Estimates, from a fitted model

Each compound, then its ML-estimated a-axis length [Angstrom]
R-3m Sr4MgTc2O12 is 5.828
P-62m NdCdS is 4.704
P63/mmc DyCoAs is 4.135
I-42m Rb3Cu8Sb is 6.44
P63/mmc CaMg2Cu9 is 5.260
R-3m Zn3InAuO6 is 4.812
P63/mmc HfRhAl is 6.52
R-3 Ti6S8Na is 7.85
I4/mmm Ge2HoIr2 is 4.150
P-3m1 Eu3Mg2Cu2P4 is 4.222
Fm-3m Rb2NaEu0.95Ca0.05Cl6 is 11.21
F-43m VIrGe is 5.793
Pm-3m GdGa0.08Zn0.92 is 4.140
P42/mcm Cs2Ag2MoS4 is 6.66
R-3 CdRuCl6 is 6.88
Fm-3m Ni0.96Cu0.04O is 4.145
P4/nmm KCdBi is 4.903
I4/mmm BaMn0.12Ni1.88As2 is 4.127
P42/mnm LiMgInF6 is 5.006
P4/mbm Mg2CrB2Ir5 is 9.64
Fm-3m RbEuF4 is 7.02
Pm-3m Sc0.93Zr0.07Al3 is 4.042
P4mm Ba0.11Ca0.89ZrO3 is 4.497
R-3c Ca3EuRhO6 is 9.86
P4/nmm NdPd0.036Ni0.684Bi2.14 is 4.920
R3c Ag3Ga0.9Sb0.1S3 is 11.54
Fm-3m SeSr0.9Zn0.1 is 8.68
P-62m Lu6As2Mo is 8.73
P63/mmc GdHgPd is 6.75
I4/m Ba5Ho8Zn4Te21 is 10.37
Fm-3m Rb3CeF6 is 8.30
Im-3m Nb0.85W0.15TiAl is 5.343